Task: estimate the ML-r²SCAN+rVV10 result for Co(0001) bonded to VB(101) (CrB structure) (remark: this method failed a lab check).
Answer: interface separation energy 4.5 J/m²

Q: What does ML-r²SCAN+rVV10 give for Cd(0001) bonded to Li2SiO3(100) (lithium metasilicate structure) (remark: this method failed a lab check)?
A: The interface separation energy is 0.4 J/m².

Q: What does ML-r²SCAN+rVV10 give for Ta(110) bonded to MgSiN2(010) (β-NaFeO2 structure) (remark: this method failed a lab check)?
A: The interface separation energy is 2.8 J/m².

Task: estimate the ML-r²SCAN+rVV10 result for CuPd(110) bonded to BaO(110) (rock salt structure) (remark: this method failed a lab check).
Answer: interface separation energy 1.3 J/m²

Q: What does ML-r²SCAN+rVV10 give for Ag(111) bonded to Y2O3(110) (bixbyite structure) (remark: this method failed a lab check)?
A: The interface separation energy is 0.9 J/m².

Task: estimate the ML-r²SCAN+rVV10 result for Ce(001) bonded to HfO2(101) (tetragonal zirconia structure) (remark: this method failed a lab check).
Answer: interface separation energy 1.7 J/m²

Q: What does ML-r²SCAN+rVV10 give for Al(001) bonded to PbF2(111) (fluorite structure) (remark: this method failed a lab check)?
A: The interface separation energy is 0.7 J/m².

Task: estimate the ML-r²SCAN+rVV10 result for Co(0001) bonded to RuB2(210) (ruthenium diboride structure) (remark: this method failed a lab check).
Answer: interface separation energy 3.8 J/m²

Task: estimate the ML-r²SCAN+rVV10 result for Sr(111) on IrSi(011) (MnP structure) (remark: this method failed a lab check).
Answer: interface separation energy 2.5 J/m²

Q: What does ML-r²SCAN+rVV10 give for Ta(110) on La2SiO5(−101) (X1 oxyorthosilicate structure) (remark: this method failed a lab check)?
A: The interface separation energy is 1.5 J/m².

Task: estimate the ML-r²SCAN+rVV10 result for NiAl(110) bonded to Nb-ended NbB2(0001) (aluminium diboride structure) (remark: this method failed a lab check).
Answer: interface separation energy 4.4 J/m²

Task: estimate the ML-r²SCAN+rVV10 result for Ni(001) on TiSi2(010) (C54 structure) (remark: this method failed a lab check).
Answer: interface separation energy 4.4 J/m²

Task: estimate the ML-r²SCAN+rVV10 result for NiAl(110) bonded to LaGaO3(100) (orthorhombic perovskite structure) (remark: this method failed a lab check).
Answer: interface separation energy 1.5 J/m²

Task: estimate the ML-r²SCAN+rVV10 result for Al3Sc(111) bonded to ScPO4(100) (zircon structure) (remark: this method failed a lab check).
Answer: interface separation energy 0.7 J/m²

Task: estimate the ML-r²SCAN+rVV10 result for Zn(0001) bonded to ZnTiO3(10−14) (ilmenite structure) (remark: this method failed a lab check).
Answer: interface separation energy 0.6 J/m²

Q: What does ML-r²SCAN+rVV10 give for Ni(111) bonded to Ta2C(01−12) (anti-CdI2 structure) (remark: this method failed a lab check)?
A: The interface separation energy is 4.2 J/m².

Task: estimate the ML-r²SCAN+rVV10 result for Au(111) bonded to SrF2(111) (fluorite structure) (remark: this method failed a lab check).
Answer: interface separation energy 0.4 J/m²

Q: What does ML-r²SCAN+rVV10 give for Pt(111) on WO3(001) (monoclinic tungsten trioxide structure) (remark: this method failed a lab check)?
A: The interface separation energy is 0.6 J/m².

Q: What does ML-r²SCAN+rVV10 give for NiAl(110) on CdF2(111) (fluorite structure) (remark: this method failed a lab check)?
A: The interface separation energy is 0.9 J/m².

Q: What does ML-r²SCAN+rVV10 give for Fe(110) bonded to Ti-ended Ti5Si3(0001) (Mn5Si3 structure) (remark: this method failed a lab check)?
A: The interface separation energy is 3.7 J/m².

Task: estimate the ML-r²SCAN+rVV10 result for Pt(111) on Na2O(111) (antifluorite structure) (remark: this method failed a lab check).
Answer: interface separation energy 0.8 J/m²

Task: estimate the ML-r²SCAN+rVV10 result for Pd(111) bonded to Al2SiO5(001) (andalusite structure) (remark: this method failed a lab check).
Answer: interface separation energy 1.0 J/m²

Task: estimate the ML-r²SCAN+rVV10 result for AgMg(110) bonded to CdF2(111) (fluorite structure) (remark: this method failed a lab check).
Answer: interface separation energy 1.2 J/m²

Q: What does ML-r²SCAN+rVV10 give for W(110) on TiSi2(001) (C54 structure) (remark: this method failed a lab check)?
A: The interface separation energy is 4.8 J/m².

Q: What does ML-r²SCAN+rVV10 give for Cu(111) bonded to SrMoO4(001) (scheelite structure) (remark: this method failed a lab check)?
A: The interface separation energy is 0.6 J/m².

Q: What does ML-r²SCAN+rVV10 give for Pb(111) bonded to C-ended Ti3AlC(111) (antiperovskite structure) (remark: this method failed a lab check)?
A: The interface separation energy is 1.7 J/m².

Q: What does ML-r²SCAN+rVV10 give for K(110) bonded to Hf-ended SrHfO3(010) (orthorhombic perovskite structure) (remark: this method failed a lab check)?
A: The interface separation energy is 0.7 J/m².

Task: estimate the ML-r²SCAN+rVV10 result for W(110) on TaSi2(10−11) (C40 structure) (remark: this method failed a lab check).
Answer: interface separation energy 4.5 J/m²

Q: What does ML-r²SCAN+rVV10 give for La(111) on ZnGa2O4(001) (spinel structure) (remark: this method failed a lab check)?
A: The interface separation energy is 2.4 J/m².

Task: estimate the ML-r²SCAN+rVV10 result for Pb(111) bonded to B-ended W2B(001) (CuAl2 structure) (remark: this method failed a lab check).
Answer: interface separation energy 1.5 J/m²

Q: What does ML-r²SCAN+rVV10 give for Ta(110) on Si-ended V3Si(111) (A15 structure) (remark: this method failed a lab check)?
A: The interface separation energy is 4.5 J/m².

Task: estimate the ML-r²SCAN+rVV10 result for CoAl(110) bonded to Ti2N(110) (anti-rutile structure) (remark: this method failed a lab check).
Answer: interface separation energy 3.2 J/m²